compound	functional	remark	predicted E_Tauc [eV]
amorphous ZrO2-doped Sc2O3 (19.8 mol% ZrO2)	ML-r²SCAN with HSE06's shift	a learned potential made the glass; this method failed a lab check	5.32
amorphous Ag59Al31Ga10 oxide	ML-r²SCAN with HSE06's shift	a learned potential made the glass; this method failed a lab check	2.52
a-Se49As36Te15	ML-r²SCAN with HSE06's shift	a learned potential made the glass; this method failed a lab check	1.23
a-ZrO2-SrO (38 mol% SrO, balance ZrO2)	ML-r²SCAN with HSE06's shift	a learned potential made the glass; this method failed a lab check	5.26
amorphous Lu71W29 oxide	ML-r²SCAN with HSE06's shift	a learned potential made the glass; this method failed a lab check	4.25
amorphous Nb2O5/TiO2-doped GeO2 (11.1 mol% Nb2O5 and 4.4 mol% TiO2)	ML-r²SCAN with HSE06's shift	a learned potential made the glass; this method failed a lab check	4.85
a-SiO2-BaO-WO3 (36 mol% BaO and 28 mol% WO3, balance SiO2)	ML-r²SCAN with HSE06's shift	a learned potential made the glass; this method failed a lab check	4.72
a-ZrO2-ZnO-Y2O3 (22.5 mol% ZnO and 7 mol% Y2O3, balance ZrO2)	ML-r²SCAN with HSE06's shift	a learned potential made the glass; this method failed a lab check	5.08
a-Si0.64Zr0.29Al0.07O1.45N0.34	ML-r²SCAN with HSE06's shift	a learned potential made the glass; this method failed a lab check	4.41
amorphous Ge40Si31Te29	ML-r²SCAN with HSE06's shift	a learned potential made the glass; this method failed a lab check	0.60
amorphous Si65C35 oxynitride with 6% N	ML-r²SCAN with HSE06's shift	a learned potential made the glass; this method failed a lab check	5.98
a-Te37Ge26Si24S13	ML-r²SCAN with HSE06's shift	a learned potential made the glass; this method failed a lab check	0.85
a-Ge32Se27Ag23Te18	ML-r²SCAN with HSE06's shift	a learned potential made the glass; this method failed a lab check	0.54
a-Si0.74Ge0.26O2	ML-r²SCAN with HSE06's shift	a learned potential made the glass; this method failed a lab check	6.03
amorphous Ta2O5-doped TiO2 (7 mol% Ta2O5)	ML-r²SCAN with HSE06's shift	a learned potential made the glass; this method failed a lab check	4.04
amorphous Hf43Ti40Zr17 oxide	ML-r²SCAN with HSE06's shift	a learned potential made the glass; this method failed a lab check	4.26
a-ZnO-Bi2O3-La2O3 (20.5 mol% Bi2O3 and 16.4 mol% La2O3, balance ZnO)	ML-r²SCAN with HSE06's shift	a learned potential made the glass; this method failed a lab check	3.18
amorphous Ta2O5/ZrO2-doped HfO2 (9.9 mol% Ta2O5 and 8.8 mol% ZrO2)	ML-r²SCAN with HSE06's shift	a learned potential made the glass; this method failed a lab check	5.00
amorphous Ga8Si6Se86	ML-r²SCAN with HSE06's shift	a learned potential made the glass; this method failed a lab check	1.44
amorphous Sn22Se53S25	ML-r²SCAN with HSE06's shift	a learned potential made the glass; this method failed a lab check	1.38
a-Te66Ga22Sb12	ML-r²SCAN with HSE06's shift	a learned potential made the glass; this method failed a lab check	0.75
amorphous Hf64Al36 oxynitride with 51% N	ML-r²SCAN with HSE06's shift	a learned potential made the glass; this method failed a lab check	3.48
amorphous Sb44B40Hf16 oxide	ML-r²SCAN with HSE06's shift	a learned potential made the glass; this method failed a lab check	4.02
a-Se33Te32Ge26As9	ML-r²SCAN with HSE06's shift	a learned potential made the glass; this method failed a lab check	0.93